Estimated by a model fitted to DFT

tetragonal BaTe₃(001)/cubic RbF(100) stack | ML-estimated r2SCAN+rVV10 | work of separation W_sep 0.16 J m-2
tetragonal NbAs(103)/orthorhombic Pd₇Se₄(010) stack | ML-estimated r2SCAN+rVV10 | work of separation W_sep 1.96 J m-2
orthorhombic InS(101)/rhombohedral B₆P(01-12) stack | ML-estimated r2SCAN+rVV10 | work of separation W_sep 2 J m-2
P6/mmm NdGa2(10-11) on Fm-3m Pd(111) | ML-estimated r2SCAN+rVV10 | work of separation W_sep 3.71 J m-2
rhombohedral Sb₂TeSe₂(0001)/rhombohedral TlErS₂(0001) stack | ML-estimated r2SCAN+rVV10 | work of separation W_sep 0.24 J m-2
hexagonal MoN(10-10)/orthorhombic Cu₂GeTe₃(010) stack | ML-estimated r2SCAN+rVV10 | work of separation W_sep 1.14 J m-2
trigonal SiTe₂(0001)/cubic BaTe(100) stack | ML-estimated r2SCAN+rVV10 (remark: this method failed a lab check: work of separation) | work of separation W_sep 0.36 J m-2
tetragonal WSi₂(110)/TiO₂(101) (P4₂/mnm) stack | ML-estimated r2SCAN+rVV10 (remark: this method failed a lab check: work of separation) | work of separation W_sep 1.82 J m-2